- amorphous Hf83Si12Ta5 oxide: ML-r2SCAN with HSE06's shift (remark: a learned potential made the glass; this method failed a lab check) predicted Tauc gap 5.34 eV
- amorphous Si88Mg7B5 oxide: ML-r2SCAN+rVV10 (remark: a learned potential made the glass) Young's modulus 67 GPa